# Properties predicted by machine learning for materials that may not exist (not calculations)

amorphous silicon lanthanum barium oxynitride (La/(Si+La+Ba) = 0.26, Ba/(Si+La+Ba) = 0.25, N/(N+O) = 0.38) by ML-r2SCAN+rVV10 (remark: a learned potential made the glass) → modulus of elasticity 76 GPa
Ba2FeCrAsO3 (P4/nmm) by ML-r2SCAN and PBEsol+U → ε(0) 23
monoclinic Zr₂Zn₁₁SbPb₂ (#12) by ML-r²SCAN → ω_p 3.8 eV
orthorhombic CaSrZnAs₂ (#42) by ML-r2SCAN and r2SCAN+rVV10 → ε(0) 18
amorphous Te₀.₅₆Al₀.₃Ga₀.₁₄O₁.₇₈ by ML-r2SCAN with HSE06's shift (remark: a learned potential made the glass; this method failed a lab check) → estimated Tauc-plot optical bandgap 3.8 eV
PbSeI6 (P-31c) by ML-r²SCAN → shear modulus of elasticity 4.2 GPa
trigonal NaCa₂Ti₂SbSe₁₀ (#157) by ML-HSE06 → estimated E_gap 0.9 eV
interface of SrHfO₃ with KNbO₃, coherently strained to (001)-oriented PbSnO₃ by an ML model of a dielectric-dependent hybrid+SOC (remark: this method failed a lab check) → valence-band edge of SrHfO₃ above that of KNbO₃ -0.7 eV